1. K2AlCr4GaO16 [C2/m]: ML-r2SCAN+U hole effective mass mh* 5.7 m₀
2. TiO2(112) [I41/amd]/SrSb2O6(10-12) [P-31m] interface: ML-r2SCAN+rVV10 with HSE06 band edges barrier height for holes going from TiO2 to SrSb2O6 0.66 eV
3. Co2HfIn [Fm-3m]: ML-r2SCAN K0 150 GPa
4. CdTe0.3125S0.6875/GaAs heterostructure grown on Al0.875Ga0.125As(001): ML-HSE06 with spin–orbit coupling (remark: this method failed a lab check) barrier height for holes going from CdS0.6875Te0.3125 to GaAs -0.34 eV